ML-hybrid DFT (HSE06) predicts that PdSeBr2 (space group #2) has an estimated band gap of 1.69 eV. ML-r²SCAN+U gives the (110) surface of Ge2MoO6 (space group P42/mnm) an ionization potential of 6.11 eV. ML-RPBE gives the (010) surface of Ca9La2Hf4N11 (space group P1) an adsorption energy of O by RPBE of -2.59 eV. ML-r²SCAN+rVV10 gives CrTi2Se4S2 (space group P3m1) a plasma frequency of 1.35 eV. ML-r²SCAN+rVV10 predicts that C9H10O4 (space group #1) (remark: without LO-TO splitting) has a highest zone-center phonon of 3231 cm-1. ML-DFT (r2SCAN) predicts that the (010) surface of Sr2YCoO5 (space group Cc) has a surface energy of 1.05 J/m2. ML-r²SCAN+rVV10 gives Be and Sn on each other's sites in Ag2BeSnTe4 (space group I-4) (charge: 0) an energy to exchange two nearby atoms of 0.77 eV. ML-DFT (r2SCAN) predicts that Mg2YSb (space group P4/mmm) has a shear modulus of 32.9 GPa. ML-r²SCAN+rVV10 with HSE06 band edges gives Fd-3m Ge(100) on P-3m1 CaMg2As2(0001) a valence offset (film less substrate) of 0.79 eV. an ML model of the study of adsorption in HSE06 (starting from r²SCAN+rVV10's structures) gives a (0001)-oriented Rh3Ir10Ni5 surface (space group #164) an adsorption energy of O by HSE06 of 0.97 eV. an ML model of a dielectric-dependent hybrid + SOC gives a SrZrxTi1−xO3 (x = 0.75)/PbHfO3 heterostructure, pseudomorphic on Ba0.5Pb0.5HfO3(001) (remark: this method failed a lab check) a hole barrier from the first layer into the second of -0.95 eV. ML-r²SCAN+rVV10 predicts that BaSr3O4 (space group Cmmm) has an electron effective mass of 0.53 m_e.